Neural-network predictions for real and hypothetical materials (not first-principles results):

Ba2InNbO6 (barium indium niobate) (P2_1/c, no. 14) | ML-r2SCANh | electronic permittivity 4.32
ZrC (001) (rock salt structure) with an AgMg (110) overlayer | ML-r2SCAN+rVV10 (remark: this method failed a lab check) | work of separation 1.68 J/m²
Sb4O6 (Fd-3m, no. 227) | ML-r2SCAN+rVV10 | mean electron effective mass 1.10 electron masses
amorphous Co77Ti23 oxide | ML-r2SCAN+rVV10 (remark: a learned potential made the glass) | Young's modulus 113 GPa
amorphous Ga64Nb29Cr7 oxide | ML-r2SCAN (remark: a learned potential made the glass) | static dielectric constant 13.9
La5IrSn2 (Pbam, no. 55), (201) surface plane | ML-r2SCAN | surface energy 0.80 J/m²
Y0.5Bi0.5ScO3/Ba0.5Sr0.5TiO3 heterostructure, (001) orientation, at the in-plane lattice constant of K0.5Na0.5NbO3 | an ML model of a dielectric-dependent hybrid + SOC (remark: this method failed a lab check) | electron barrier from the first layer into the second -1.62 eV
Sr5Ir4As4Cl2F4 (P3m1) | ML-r2SCAN+rVV10 | predicted band gap 0.00 eV
Ti9O17 (P4/nmm, no. 129) | ML-r2SCAN | formation energy -3.26 eV per atom
NiGaO3 (R3c, no. 161), (0001) surface plane | an ML model of the study of adsorption in HSE06 (starting from r2SCAN's structures) | adsorption energy of H by HSE06 -1.82 eV
ordered Ba0.25Sr0.75ZrO3 (Pm, no. 6), (110) surface plane | an ML model of the study of adsorption in HSE06+D4 (starting from r2SCAN's structures) | adsorption energy of F by HSE06+D4 0.18 eV
V-terminated VB2 (0001) (aluminium diboride structure) with a TiN (001) overlayer | ML-r2SCAN+rVV10 (remark: this method failed a lab check) | work of separation 3.24 J/m²